formula & space group & method & result \\
\hline
Ba3Nb2Ga2O11 & Pmma & ML-DD-r²SCANH with spin-orbit coupling & smallest vertical gap relative to the band gap E_g, both from DD-r2SCANH 0.021 eV \\
orthorhombic F₆MgRbRh & Imma, no. 74 & ML-r²SCAN shifted to the HSE06 gap & optical constant n at 589 nm 1.56 \\